Estimates, from a fitted model

For each compound: ML-estimated relative permittivity; ML-estimated formation enthalpy per atom [eV/atom]; ML-estimated thermal conductivity [W/mK]
Na3PO4 = 6.7 -2.5 2.47
Ti0.25Zr0.225Mn0.025Hf0.25Sn0.25O2 = 28 -3.1 3.14
Li3GaO3 = 8 -2.3 6.2
Al1.79Ga0.21O3 = 10 -3.4 11.7
ZnEu2O4 = 15 -2.9 4.43
Sr2ScGaO5 = 14 -3.2 2.93
Li0.9Rb0.1ZnVO4 = 8 -2.3 2.35
Sr3MnNb2O9 [P-3m1] = 42 -3.1 2.02
Tl3BiP4SrO14 = 15 -2.2 1.03
Sb4S5 = 74 -0.29 1.18
K6Tb4NiSi6O22 = 9 -3.1 2.07
CsTaO3 = 130 -2.9 3.24
Ba2YbNb0.3Sb0.7Ce0.018O6.04 = 24 -3.2 2.92
Sr0.94Mg0.06ZrO3 = 35 -3.7 4.39
CaSb4O11 = 13 -1.9 5.4
AgFe(SiO3)2 = 10 -2.3 3.32
Sr3ErSb3O12 = 16 -2.6 1.65
Cu0.31Co0.69Cl2 = 5.4 -1.0 2.38
Sc3Sb2Bi5S9Se6 = 76 -0.8 0.82
Mg4TbAl3O10 [Cm] = 11 -3.3 3.39
Mg2InPd2F15 = 5.2 -2.3 2.55
LiGd(SiO3)2 [C2/c] = 9 -3.3 3.40
KLi4ReBr4O4 = 5.4 -1.8 0.99
BaLa2Ta2O9 = 42 -3.5 1.53